| crystal | symmetry | case | functional | remark | result |
|---|---|---|---|---|---|
| Nb$_{5}$Te$_{4}$(110) (I4/m)/lead(100) (Fm$\bar{3}$m) interface | - | - | ML-r2SCAN+rVV10 | - | ΔΦ (Nb$_{5}$Te$_{4}$ relative to Pb) 0.11 eV |
| triclinic AlHgInSe$_{2}$Te$_{2}$ | No. 1 | - | ML-r2SCAN and r2SCAN+rVV10 | - | sub-bandgap reflectance 0.231 |
| interface of GaAs$_{0.875}$P$_{0.125}$ with In$_{0.3125}$Ga$_{0.6875}$P, (001) orientation, at the in-plane lattice constant of GaAs$_{0.9375}$P$_{0.0625}$ | - | - | ML-HSE06 with spin–orbit coupling | - | estimated band gap of GaAs$_{0.875}$P$_{0.125}$ 1.44 eV |
| orthorhombic B$_{4}$CrFe$_{2}$Zn | No. 47 | - | ML-r2SCAN | - | ρλ along the most favorable axis 21.6 ×10⁻¹⁶ Ω m² |
| orthorhombic Ga$_{3}$N$_{2}$Sr$_{7}$ | No. 65 | - | ML-r2SCAN | - | N(E$_{F}$) 0.485 per eV per atom |
| orthorhombic Cr$_{4}$Fe$_{3}$HfNiSi | No. 51 | - | ML-r2SCAN | - | luminous transmittance T$_{lum}$ for a 10 nm thin film 17.4 % |
| Al2Ga2CuPtRh4 | P21/m | - | ML-r2SCAN | - | luminous transmittance T$_{lum}$ for a 10 nm thin film 26.3 % |
| trigonal CdHg$_{2}$Mg$_{2}$Se$_{5}$ | No. 164 | 300 K | ML-r2SCAN+rVV10 | - | percent of heat-carrying phonon scattering due to four-phonon processes 23.4 |
| C13H13BrFPdO6 | P21 | - | ML-r2SCAN+rVV10 | - | crystallographic density D$_{x}$ 2.16 g/cm^3 |
| tetragonal Cu$_{4}$InK$_{6}$Sc$_{10}$Y | No. 123 | - | ML-r2SCAN | - | crystallographic density D$_{x}$ 2.78 g/cm^3 |
| monoclinic B$_{2}$MnO$_{8}$Zn$_{3}$(100) slab | No. 12 | from the bulk band edges | ML-r2SCAN+U | - | CBM depth below vacuum 5.47 eV |
| CoMn3O8 | R-3m | at 300 K | ML-r2SCAN+rVV10 | - | wavenumber below which vibrational modes carry 50% of the heat current 133 cm-1 |
| orthorhombic GaNO$_{5}$Ta$_{2}$ | No. 33 | - | ML-r2SCAN | - | estimated direct band gap 3.18 eV |
| tetragonal AuInNSr$_{2}$ | No. 123 | - | ML-r2SCAN+rVV10 | - | opaque-surface solar absorptance α$_{sol}$ 47.9 % |
| tetragonal In$_{2}$SSe$_{2}$ | No. 109 | In-site Ni (Ni$_{\mathrm{In}}$), under the most favorable growth conditions for the defect | ML-r2SCAN+rVV10 with HSE06 band edges | further charges may be stable | formation energy (charge -1, Fermi level at VBM) 2.46 eV |
| V(110) on Nb2C(0001) (anti-CdI2 structure) | - | - | ML-r2SCAN+rVV10 | - | vertical distance across the interface 2.33 angstrom |
| AlAs0.375Sb0.625/In0.75Ga0.25P on InP(001) | - | - | ML-HSE06 with spin–orbit coupling | - | estimated band gap of AlAs$_{0.375}$Sb$_{0.625}$ 1.39 eV |
| monoclinic Ag$_{2}$Ga$_{6}$GeS$_{12}$SeZn | No. 8 | - | ML-r2SCAN+rVV10 | - | spacing of the two lowest CBs 0.67 eV |
| Ba7Zn2Cd2Sn2O15 | C2/c | - | ML-r2SCAN | - | width of the largest phonon bandgap 13 cm-1 |
| orthorhombic AlIrRuY$_{2}$ | No. 44 | - | ML-r2SCAN | - | R(650 nm) 49.6 % |
| orthorhombic B$_{42}$Pd$_{15}$Ru$_{7}$Zn$_{11}$ | No. 55 | - | ML-r2SCAN | - | real relative permittivity (n² − k²) at 633 nm 6.1 |
| triclinic Au$_{16}$Co$_{7}$Cs$_{15}$Fe$_{7}$Ni$_{14}$ | No. 1 | - | ML-r2SCAN | - | MFA critical temperature T$_{c}$ 506 K |
| trigonal LaS$_{12}$Sb$_{3}$Sc$_{4}$ | No. 165 | - | ML-r2SCAN with spin–orbit coupling | - | magnitude of the valence-band spin splitting 0.00 meV |
| Na2LiRuAs2 | Ibam | - | ML-r2SCAN | - | modulus of elasticity in tension 55 GPa |